# ML estimates for possibly hypothetical materials

ML-r2SCAN+rVV10 gives orthorhombic Ra2Al2Se5 [Pbca] a magnetization M of 0.00 μ_B/atom.
ML-DFT-r2SCAN gives tetragonal Tl2CaF4 [I4/mmm] a density of states effective mass of holes of 7 m_e.
ML-r2SCAN shifted to the HSE06 gap predicts that triclinic Cs4GeS4 [P-1] has an optical constant n at 589 nm of 2.0.
ML-DFT-r2SCAN gives a Va_{Te}^0 center in rhombohedral Ni3Sn2Te2 [R-3m] (Te-rich) an E_f (unrelaxed) of 2.2 eV.
ML-DFT-r2SCAN gives tetragonal Ba2SrIn [P4/mmm] a Young's modulus (Y) of 23 GPa.
ML-DFT-r2SCAN predicts that Fe10Cu3B2C3 [P2/c] has an unsigned degree of spin polarisation at E_F of 26 %.
ML-DFT-r2SCAN predicts that orthorhombic Rh2Ir [Cmcm] has an elastic stiffness C11 of 547 GPa.
ML-r2SCAN shifted to the HSE06 gap predicts that Ca2HgIrO6 [R-3] has an index of refraction at 589 nm for light polarized perpendicular to the c-axis of 3.7.
ML-DFT-r2SCAN predicts that monoclinic KO [P2_1/c] has a Θ_D of 323 K.
ML-DFT-r2SCAN gives triclinic Pd5Pt5Au2 [P-1] a ρλ of 9 ×10⁻¹⁶ Ω m².
ML-DFT-r2SCAN gives orthorhombic CaLaCu8Pd2 [Cccm] a lowest plasmon energy of 9 eV.
ML-DFT-r2SCAN predicts that tetragonal TlCo7Mo6Pd4 [I4mm] has a cohesive energy E_c of 4.6 eV atom⁻¹.
ML-DFT-r2SCAN gives Sr7Ag2Sn5Au [P4/m] an ε″(633 nm) of 15.
ML-DFT-r2SCAN gives BaSbAu2Ga4 [R-3m] a reflectivity for light of wavelength 633 nm of 61 %.
ML-DFT-r2SCAN gives orthorhombic Ca4Mg3Mn3O10 [Cmmm] a specific heat c_v at 298 K of 0.73 kJ/(kg K).
ML-r2SCAN+rVV10 predicts that tetragonal Rb2RuI5F [I4mm] has a Weiss temperature θ_W of -38 K.